Machine-learning estimates, not calculations

Within ML-HSE06, the O interstitial paired with Fe at an interstitial site at nearest-neighbour distance in silicon is found to have a binding energy (positive if they attract) (Fe_i(+1) + O_i(0) → Fe_i–O_i(+1)) of 0.44 eV.

Within ML-HSE06, a complex of Pt substituting for C and Zn at a C site in 4H-SiC (remark: shallow levels aren't counted) is found to have a +2/+1 thermodynamic level (from VBM) of 0.89 eV.

The Li_i-Li_i complex in α-Al2O3 was studied in ML-predicted HSE06, where its pair binding energy (Li_i(-1) + Li_i(+1) → Li_i–Li_i(0)) equals 1.7 eV.

Within surrogate HSE06, substitutional B on the Si site with the Na interstitial as its nearest neighbour in β-Si3N4 is found to have a binding energy for all-neutral constituents of 5.47 eV.

Within estimated HSE06, the nearest-neighbour pair of a single Na interstitial and C substituting for Ga in β-Ga2O3 (remark: shallow levels aren't counted) is found to have a transition level above valence band (+2/0) of 3.9 eV.

A Ge vacancy beside a Te atom occupying a Ge site in germanium was studied in estimated HSE06, where its binding energy (positive if they attract) (between neutral defects) equals 3.06 eV.

Within ML-predicted HSE06, the nearest-neighbour pair of the Ga_Zn substitutional defect and the Re-on-Ga substitution in InGaZnO4 in P2/m (an ordered alloy) is found to have a binding energy associated with Ga_Zn(+1) + Re_Ga(0) → Ga_Zn–Re_Ga(+1) of 0.12 eV.

Within estimated r2SCAN, interstitial Co atoms [+3] in ZrO2 (tetragonal) is found to have a migration energy of 2.64 eV.

A vacancy of Hf next to interstitial Cr in baddeleyite-type HfO2 was studied in estimated HSE06, where its binding energy (positive if they attract) (v_Hf(-4) + Cr_i(+1) → v_Hf–Cr_i(-3)) equals 3.23 eV.

The Al_Y-Ni_i complex in C-type Y2O3 was studied in estimated HSE06, where its defect-pair binding energy for Al_Y(0) + Ni_i(+2) → Al_Y–Ni_i(+2) equals 0.99 eV.

Within ML-predicted HSE06, an extra, interstitial beryllium atom paired with a Cr_i interstitial in Hf0.5Zr0.5O2 in hafnia's polar orthorhombic form, with Hf and Zr in alternate (001) planes (remark: shallow levels aren't counted) is found to have a thermodynamic charge transition level (-2/-4) from the valence band of 5.51 eV.

Within ML-HSE06, Na at an interstitial site in the first coordination shell of Re substituting for Si in sinoite (Si2N2O) (remark: shallow levels aren't counted) is found to have a thermodynamic +3/+2 level above the valence band of 0.45 eV.

The nearest-neighbour pair of the B-on-Ge substitution and interstitial C in zinc-blende SiGe in F-43m (an ordered alloy) was studied in ML-estimated HSE06 (remark: shallow levels aren't counted), where its energy of the 0/-1 transition above the valence band top equals 0.64 eV.

A single B atom replacing In in the first coordination shell of the Sn-on-In substitution in zinc-blende InP was studied in ML-estimated HSE06, where its binding energy with pair and constituents neutral equals -0.03 eV.

Within ML-estimated HSE06, a tantalum atom occupying a zinc site beside iodine at an oxygen site in wurtzite ZnO in P63mc (remark: shallow levels aren't counted) is found to have an energy of the +4/+3 transition above the valence band top of 1.33 eV.

Within ML-HSE06, Ba on B's site next to La on B's site in c-BN (remark: shallow levels aren't counted) is found to have a distance of the +2/+1 level below the conduction band of 5.38 eV.

Within ML-estimated HSE06, a vacant O site and W occupying one In site on neighbouring sites in bixbyite In2O3 is found to have a binding energy (positive if they attract) (W_In(+3) + v_O(+1) + 2 e⁻ → W_In–v_O(+2)) of 0.15 eV.

Within estimated HSE06, the I-on-O substitution and Ba at a site normally held by Si side by side in quartz (SiO2) in P3221 is found to have a binding energy of the neutral pair of 6.93 eV.

Within estimated HSE06, substitutional oxygen on the sulfur sublattice next to the zinc vacancy in zinc-blende ZnS in F-43m is found to have an association energy for O_S(0) + v_Zn(-1) → O_S–v_Zn(-1) of 0.86 eV.

Substitutional Bi on the C sublattice paired with the C vacancy in diamond was studied in estimated HSE06, where its binding energy, neutral complex from neutral partners equals 11.49 eV.

Pt(i)^+1 in rock-salt MgO was studied in ML-estimated r2SCAN, where its diffusion barrier equals 0.63 eV.

Within surrogate HSE06, an empty As lattice site in the first coordination shell of the Cl interstitial in zinc-blende GaAs in F-43m (remark: shallow levels aren't counted) is found to have a 0/-1 level, VBM-referenced of 1.08 eV.

Mo on Sc's site next to P on Sc's site in C-type Sc2O3 was studied in ML-HSE06, where its complex binding energy, Mo_Sc(+2) + P_Sc(+2) → Mo_Sc–P_Sc(+4) equals -0.23 eV.

Within ML-r2SCAN, the +3 state of interstitial Br atoms in GaN (wurtzite) is found to have a migration enthalpy of 1.38 eV.